formula, symmetry, case, method, phonon thermal diffusivity [mm²/s]
Ba2F2O3Ti, P4/nmm, evaluated at temperature T = 300 K, ML-r²SCAN, 1.41
GdFeO3-type O3SmTi, -, evaluated at temperature T = 300 K, ML-r2SCAN+U, 2.17
Ce5O6S4, C2/m, evaluated at temperature T = 300 K, ML-r²SCAN, 1.64
BeMgP4SiSn, P-1, evaluated at temperature T = 300 K, ML-r²SCAN, 12.0
B4Sb3As, P-43m, at 300 K, ML-r2SCAN+rVV10, 75
Gd3MoO7, P212121, evaluated at temperature T = 300 K, ML-r2SCAN+U, 0.76
CuF6S6Sb3, P21/m, evaluated at temperature T = 300 K, ML-r2SCAN+U, 0.47
Ca2Cu4MoO10, Cmc21, at 300 K, ML-r²SCAN, 0.84
Cr2O6SiW, P1, evaluated at temperature T = 300 K, ML-r2SCAN+U, 2.75
Al4CuSb3Te2, I-4m2, evaluated at temperature T = 300 K, ML-r²SCAN, 10.9
Hg4MgSe5, I-4, evaluated at temperature T = 300 K, ML-r2SCAN+rVV10, 0.297
Ba3Ti6Zn4Co2O21, C2, at 300 K, ML-r2SCAN+U, 1.15